A fitted model's guesses for known or invented materials (not simulated directly)

crystal & symmetry & system & method & migration barrier [eV] \\
\hline
Zr7WN8 & Fm-3m & N migration by the vacancy mechanism, path: the easiest & ML-r2SCAN on a learned potential's paths & 2.95 \\